Estimated by a model fitted to DFT

tetragonal SrO2(001) with an orthorhombic Cs2Se3(010) overlayer by surrogate r2SCAN+rVV10 => work of separation per unit area 0.28 J m-2
cubic MgSe(100) with a hexagonal ThIr5(0001) overlayer by surrogate r2SCAN+rVV10 (remark: this method failed a lab check: work of separation) => work of separation per unit area 1.95 J m-2